Estimates, from a fitted model

# ML-estimated bulk modulus [gigapascals]; ML-estimated thermal conductivity [W/(m K)]; ML-estimated enthalpy of formation from the elements [eV atom⁻¹]; ML-estimated average atomic volume [Å³/atom]
Ge(SO3)2 = 20.5 4.76 -1.4 14.21
In2GaAgS5 = 45.9 1.06 -0.71 23.2
ScHS2 = 34.5 4.70 -1.4 18.99
RbBaF₃ (Pm-3m, No. 221) = 38.1 1.85 -3.6 22.0
BaFe₂O₉ = 34.9 2.36 -1.2 14.70
Zr₂.₃₆Ni₂Sn₀.₆₄ = 138 11.2 -0.59 17.50
Y2W3O12 = 45.3 2.81 -2.8 16.74
As₂Pt₅ = 207 5.1 -0.27 15.65
Na₃Zn₂I₅Cl₂ = 13.9 0.51 -1.3 33.9
Ce3N = 51 8.2 -0.9 24.4
Na₀.₉₆₈Ca₀.₀₂Al₀.₉₈Mg₀.₀₃₂Si₂O₆ = 137 5.9 -3.2 10.06
K₂OsF₆ = 28.9 1.56 -2.5 15.10
Ti₀.₉₆Zr₀.₀₄B₁.₉₇ = 250 104 -1.1 8.69
SmNiAs = 102 8.3 -1.1 18.89
ZrSc₂O₅ = 169 6.5 -3.9 12.23
C0.9B0.1 = 320 243 0.06 6.60
LaCo₇O₁₂ = 218 7.2 -1.6 9.47
YRh3B0.15C0.85 = 200 4.98 -0.58 14.08
SmSnAsWO₈ = 101 1.79 -2.3 13.32
Ti₀.₀₉V₀.₉₁ (Im-3m, No. 229) = 155 16.0 -0.04 14.15
TeSe2O9 = 22.8 4.14 -0.73 14.63
Fm-3m Sr2HoIrO6 = 158 2.66 -2.6 13.66
Sm₂BaGa₂O₇ = 142 2.61 -3.1 13.41
SrReH₉ (P6₃/mmc, No. 194) = 26.4 2.33 -0.22 9.66
bismuth tin oxide = 167 2.90 -1.7 13.36
KEuP₂SO₅ = 42.3 1.86 -2.6 16.66
NH₄As₄O₆Cl₀.₆I₀.₄ = 24.8 1.39 -1.0 13.76
K₄PbBr₆ = 13.3 0.50 -1.7 35.0
CoBiAu = 92 7.6 0.09 18.66
Rb₉Sc₃SnH₁₈O₁₉ = 28.6 0.98 -1.7 13.27
TiSCl = 25.3 3.43 -1.8 20.8
IrAu = 250 51 0.24 15.31